Per our discussion, K3BiCl6 has an ML-estimated melting temperature of 770 K.
Example 2.3. W3Os has an ML-estimated melting temperature T_m of 3055 kelvin.